Estimated by a model fitted to DFT

rutile GeO2, W on the Ge sublattice paired with C at a site normally held by O at nearest-neighbour distance / estimated HSE06 / energy gain upon C_O(+6) + W_Ge(+2) → C_O–W_Ge(+8): -3.14 eV
4H-SiC [P63mc], single Sc atom replacing Si paired with Se at a site normally held by C at nearest-neighbour distance / ML-HSE06 / binding energy (positive if they attract) (between neutral defects): 3.11 eV
diamond cubic silicon [Fd3̄m, no. 227], substitutional silver adjacent to vanadium at an interstitial site / ML-predicted HSE06 / E_bind (> 0 is attractive) for Ag_Si′ + vanadiumᵢ× ⇌ (Ag_Si–vanadiumᵢ)′: 1.91 eV
rock-salt MgO, Be interstitial beside substitutional Li on the Mg sublattice / ML-estimated HSE06 / binding energy for Li_Mg(-1) + Be_i(+2) → Li_Mg–Be_i(+1): 1.67 eV
monoclinic ZrO2, extra F atom between lattice sites and the Te_O substitutional defect on neighbouring sites / ML-estimated HSE06 / binding energy with pair and constituents neutral: 1.64 eV
hexagonal La2O3 [P-3m1], Zn on the La sublattice directly beside substitutional Si on the La site / ML-estimated HSE06 / binding energy (positive if they attract) (Si_La(+1) + Zn_La(0) → Si_La–Zn_La(+1)): 0.48 eV
zinc-blende GaAs [F-43m], In_Ga-Cr_i pair / ML-HSE06 / neutral-state association energy: 0.08 eV
bulk 2H-WS2, Sc_W-V_W complex / estimated HSE06 / complex binding energy, Sc_W(-2) + v_W(-1) → Sc_W–v_W(-3): 0.29 eV
Hf0.5Zr0.5O2 in hafnia's polar orthorhombic form, with Hf and Zr in alternate (001) planes, Cr atom at an interstitial site next to interstitial O / surrogate HSE06 / complex binding energy, Cr_i(+3) + O_i(0) → Cr_i–O_i(+3): 0.4 eV
ZrSiO4 [I41/amd], Hf substituting for Si with a single Ni atom replacing Zr as its nearest neighbour / ML-predicted HSE06 / fixed-charge binding energy (q = +1): 0.67 eV
wurtzite GaN [P63mc], Mo-on-Ga substitution in the first coordination shell of As at a site normally held by N / ML-estimated HSE06 / energy gain upon As_N(0) + Mo_Ga(+1) → As_N–Mo_Ga(+1): 0.53 eV
diamond-cubic Ge [Fd-3m], magnesium in place of one germanium atom next to substitutional tellurium on the germanium sublattice / ML-HSE06 / binding energy, neutral complex from neutral partners: 3.03 eV